Estimates, from a fitted model

For each compound: ML-estimated highest phonon frequency [cm⁻¹]; ML-estimated Debye temperature θ_D [kelvins]; ML-estimated atomic volume [Å³/atom]; ML-estimated room-temperature thermal conductivity [W/(m K)]; ML-estimated formation enthalpy per atom [eV atom⁻¹]
K2TiGeO5 | 905 430 14.98 2.5 -2.52
Co1.02Ta2.82Nb0.18S6 | 425 310 17.07 3.4 -1.13
Na3TaSe4 | 285 160 26.2 0.8 -1.13
Mg2GeN2 | 725 570 12.91 6.2 -0.69
Na2MgOsO6 | 801 450 11.11 3.7 -1.76
MnV3N2 (P6_3/mmc) | 632 610 10.25 21 -0.87
HfNRbSe | 596 250 21.5 2.4 -1.52
KSi3 | 533 380 24.0 5.7 -0.07
CeAgS2 | 251 240 22.6 1.1 -1.61
Ta5GaSb2 | 273 290 18.16 9 -0.30
SrY2CoO5 | 724 430 13.14 2.3 -3.13
AlC6 | 1543 810 8.81 100 0.16
F12Fe2K3Na3 | 555 370 14.71 2.2 -2.89
Nd2Al2Ag2Te7 | 265 180 29.8 0.69 -0.91
KSiC2 | 1443 390 18.75 11 0.01
Ca2MgTeO6 (P21/c) | 764 580 11.66 3.7 -2.66